Estimates for ideal, clean interfaces

At the ML-r²SCAN+rVV10 level, Be (0001) on IrO2 (110) (remark: this method has passed no lab check, and failed one on pairs that react) shows an interfacial work of separation of 3.6 J/m².

At the ML-r²SCAN+rVV10 level, Ta (110) on ReB2 (10−10) (remark: this method has passed no lab check, and failed one on pairs that react) shows an interfacial work of separation of 6 J/m².